ML estimates for possibly hypothetical materials (not calculations).

Formula & Space group & Theory & Remark & Result \\
\hline
ScGe$_2$Ir$_6$Pt$_2$ & P$\bar{6}$m2 & ML-DFT-r2SCAN & - & universal anisotropy index A^U 0.232 \\
(102)-oriented Sc$_4$O$_4$S$_3$ surface & Amm2 & ML-DFT-r2SCAN & - & predicted surface electronic gap 1.63 eV \\
Ba2CoAsO6 & Fm-3m & ML-r2SCAN+U & - & Curie-Weiss temperature θ$_{CW}$ -54 K \\
Nd8AlCr7O24 & P21/c & ML-r2SCAN+U & 4f moments left out & maximum local magnetic moment 2.40 μB \\
Ni$_{14}$TaGe$_5$Te & I$\bar{4}$2m & ML-DFT-r2SCAN & probably metallic, and in good metals electrons carry most of the heat & minimal lattice thermal conductivity (k$_{min}$) 1.04 W/(m·K) \\
SnHf$_3$O$_8$ & P$\bar{4}$3m & ML-DFT-HSE06 & - & optical index n 2.10 \\
MgMo$_2$C & R3m & ML-DFT-r2SCAN & - & interband contribution to ε$_2$ at 1.25 eV 25.2 \\
MnIr2Se3S & P3m1 & ML-DFT-r2SCAN & - & energy difference from the first conduction band to the next with the same spin 0.16 eV \\
MoV$_2$Si$_6$ & C222 & ML-DFT-r2SCAN & - & DOS at the Fermi level 0.349 per eV per atom \\
Pd4Be3P & P4/mmm & ML-DFT-r2SCAN & - & average imaginary part of the interband relative permittivity (800–2500 nm) 29.5 \\
ZnRuMnTa & F$\bar{4}$3m & ML-DFT-r2SCAN & - & CIELAB lightness 76.6 \\
Ru4PdGa5 & P4/mmm & ML-DFT-r2SCAN & - & lowest plasma frequency ω$_p$ 3.98 eV \\